Bi2Ho2Pd10Sc3 in Immm, orthorhombic / ML-r2SCAN / formation energy -0.83 eV per atom